Machine-learning estimates, not calculations

We ran estimated r2SCAN+rVV10 on Ra(110)/V3Si(110) and found that its work per unit area to separate the interface into two free surfaces is 1.7 J m-2.
We ran estimated r2SCAN+rVV10 on I-43d Y2C3(110) on Fm-3m Ir(110) and found that its work per unit area to separate the interface into two free surfaces is 3.8 J m-2.
When NbRu(111)/tetragonal GeO2(101) is calculated with estimated r2SCAN+rVV10 (remark: this method failed a lab check: work of separation), the work per unit area to separate the interface into two free surfaces is 3.2 J m-2.
We ran estimated r2SCAN+rVV10 on Pt3Si(11-1)/Pd3Sn(111) and found that its work per unit area to separate the interface into two free surfaces is 3.4 J m-2.
We ran estimated r2SCAN+rVV10 on R-3m Ba3P2O8(0001) on Pnma SrZnO2(001) and found that its work per unit area to separate the interface into two free surfaces is 0.6 J m-2.
We ran estimated r2SCAN+rVV10 on NaF(100)/Mg2Ge(111) and found that its work per unit area to separate the interface into two free surfaces is 0.6 J m-2.
We ran estimated r2SCAN+rVV10 on LaCuO2(11-20)/ScPO4(110) and found that its work per unit area to separate the interface into two free surfaces is 0.7 J m-2.
When ScS(100)/Pt2Si3(10-10) is calculated with estimated r2SCAN+rVV10, the work per unit area to separate the interface into two free surfaces is 1.4 J m-2.
We ran estimated r2SCAN+rVV10 on LaCuO3(11-20)/Ti2AlN(0001) and found that its work per unit area to separate the interface into two free surfaces is 7.4 J m-2.
When MoC(10-11)/NiB(110) is calculated with estimated r2SCAN+rVV10, the work per unit area to separate the interface into two free surfaces is 5.2 J m-2.
We ran estimated r2SCAN+rVV10 on LaPd3(100)/HfN(100) and found that its work per unit area to separate the interface into two free surfaces is 3 J m-2.
When Ba2In2O5(100)/LiZnP(110) is calculated with estimated r2SCAN+rVV10, the work per unit area to separate the interface into two free surfaces is 1.8 J m-2.
When CuAl2(211)/TiAl(001) is calculated with estimated r2SCAN+rVV10, the work per unit area to separate the interface into two free surfaces is 4.3 J m-2.
We ran estimated r2SCAN+rVV10 on ScAlO3(100)/cubic BN(110) and found that its work per unit area to separate the interface into two free surfaces is 2.1 J m-2.
We ran estimated r2SCAN+rVV10 on I41/amd Sn(110) on Cmcm TaB(010) and found that its work per unit area to separate the interface into two free surfaces is 3.4 J m-2.
When Nb3Te(111)/YI3(0001) is calculated with estimated r2SCAN+rVV10 (remark: this method failed a lab check: work of separation), the work per unit area to separate the interface into two free surfaces is 0.8 J m-2.